Values estimated by a neural network for known or invented materials

formula  space group  case  theory  remark  result
orthorhombic Li2ZnIn2S5  Pnn2, #34  -  ML-DFT (r2SCAN)  -  constant-volume specific heat (Cv, 298 K) 0.474 J/(g K)
Ca3WO6(010) (P2_1/c) on a TiPtGe(110) (F-43m) substrate, lattice match 2  -  -  ML-r2SCAN+rVV10 with HSE06 band edges  -  conduction band offset E_c(film) − E_c(substrate) -0.43 eV
tetragonal Ba2Ga7Sn  P-4m2, #115  -  ML-DFT (r2SCAN)  -  ratio of bulk to shear moduli (K/G) 1.69
orthorhombic Ba3InAs3  Cmce, #64  -  ML-DFT (r2SCAN)  -  band gap E_g neglecting spin-orbit coupling (r2SCAN) 0.85 eV
trigonal PdMnAu2  P-3m1, #164  -  ML-DFT (r2SCAN)  -  largest on-site spin moment (sphere-integrated) 4.28 Bohr magnetons
HfV2B4  Fm-3m  -  ML-DFT (r2SCAN)  -  smallest principal value of unscreened ħω_p 2.57 eV
rhombohedral Ca5Sn2  R-3m, #166  -  ML-DFT (r2SCAN)  -  lattice vibrational free energy at 1000 K -463 meV atom⁻¹
tetragonal Ti4Ir5Sb5  I-4, #82  -  ML-DFT (r2SCAN)  -  highest thickness-shear piezoelectric coupling K² 2.8 %
TlSrSbBr6  P-31c  -  ML-r2SCAN+rVV10  -  energy separation to the next conduction band 0.00 eV
triclinic Mg4MnSb2RuO12  P1, #1  -  ML-r2SCAN+U and HSE06  -  largest electromechanical coupling k_t² 0.57 %
rhombohedral Zr5ScCu4  R-3c, #167  -  ML-DFT (r2SCAN)  -  largest on-site spin moment (sphere-integrated) 0.41 Bohr magnetons
Gd2Y2Sc4W7  P1  -  ML-DFT (r2SCAN)  -  tensile modulus 115 GPa
a-B11H29N45Si15 (2.708 g/cm3)  -  -  ML-r2SCAN+rVV10  a learned potential made the glass; the potential biases the coordination  CN_avg 3.5
orthorhombic MgWRh2Se6  Imm2, #44  -  ML-r2SCAN+rVV10  -  cell volume per atom 22.0 Å3/atom
tetragonal Hg3ZnSe4  I-42m, #121  -  ML-HSE06+D3  -  estimated minimum vertical gap between the valence and conduction bands 0.44 eV
monoclinic Cr3Sn2Se8Cl  C2/c, #15  -  ML-DFT (r2SCAN)  -  cell volume per atom 24.1 Å3/atom
rhombohedral RhGaO3  R-3c, #167  -  ML-DFT (r2SCAN)  -  basal-plane hole effective mass 3.3 mₑ
tetragonal Zn28BPd4C7  I4mm, #107  -  ML-DFT (r2SCAN)  -  Poisson's ratio ν 0.305
monoclinic Ba3SeTe2  Cm, #8  (010) slab  ML-DFT (r2SCAN)  -  estimated E_g,surf 1.82 eV
rhombohedral La3YRh8  R3m, #160  -  ML-DFT (r2SCAN)  -  g(E_F) 0.454 per eV per atom
amorphous Nb55Ta30Ti15 oxide  -  -  ML-r2SCAN+rVV10  a learned potential made the glass  average cation coordination number 5.57
trigonal CsRbNaP  P-3m1, #164  -  ML-r2SCAN+rVV10 shifted to the HSE06 gap  -  linear absorption coefficient (direct transitions, 589 nm) 16.3 per μm
orthorhombic Y2GaSbO7  Imma, #74  -  ML-DFT (r2SCAN)  -  elastic stiffness constant C44 107.0 GPa
Fe2Bi3S  Pm  -  ML-DFT (r2SCAN)  -  tensile modulus 45.3 GPa
triclinic C24H38Ge2  P-1, #2  -  ML-r2SCAN with spin–orbit coupling  -  spin-splitting coefficient α_VB 0.0000 eV Å
orthorhombic SrPrCuSe3  Pnma, #62  Sb_Se center  ML-r2SCAN with HSE06 band edges  further charges may be stable; 4f levels left out  (0/−) charge transition level below the CBM 1.04 eV
Hf2CuSn3Sb5  P4/mbm  -  ML-r2SCAN+rVV10  -  solar absorptance α_s (opaque) 34.7 %
Sr2LaUO6  I4/m  -  ML-r2SCAN+U shifted to the HSE06 gap  -  estimated absorption threshold measured from the band-gap energy 1.555 eV
monoclinic Ba2Ag2Zn3  C2/m, #12  -  ML-DFT (r2SCAN)  -  density of states at the Fermi level 0.558 per eV per atom
monoclinic MgNbSi2O7  C2, #5  at a temperature of 300 K  ML-DFT (r2SCAN)  -  median group velocity of heat-carrying phonons 3.79 km/s
triclinic TaNb3Fe12C2  P1, #1  -  ML-DFT (r2SCAN)  -  L* value 79.9
tetragonal YAg2SbAs  P-42m, #111  -  ML-r2SCAN+rVV10  -  small-sphere absorption in water over the 400–700 nm range 15.3 μm²/μm³